# Output of a DFT surrogate for known or invented materials

[ML-r2SCAN+U] ferrous niobate (C2/c, monoclinic) (remark: without LO-TO splitting): maximum zone-center phonon frequency (no LO-TO splitting) = 869 cm^-1
[ML-r2SCAN+rVV10] LiV2F12 (P4, tetragonal): average electron effective mass = 22.0 m_0
[ML-r2SCAN+U] Zn3(AsO4)2 (Cmce): mh* = 2.38 m_0
[ML-r2SCAN, quasi-harmonic to first order] MnNiGa (I4mm): mean linear thermal expansion coefficient at 300 K from r2SCAN = 14.9 ppm/°C
[ML-r2SCAN+rVV10 with HSE06 band edges] 1L-TiS3/Rh(100) (remark: this method failed a lab check): electron Schottky barrier = 0.12 eV
[ML-r²SCAN] Al3Sc/a-SiO2 interface (remark: a learned potential made the glass): rigid work of separation = 1.31 J/m2
[ML-r2SCAN+rVV10 with HSE06 band edges] P4/mmm CuAu(110) on Cmcm Ba3NaC3(001) (remark: this method failed a lab check): electron Schottky barrier = 0.52 eV
[ML-r²SCAN] Y3Co3Al2HfO14 (P321): bulk modulus B0 = 161 GPa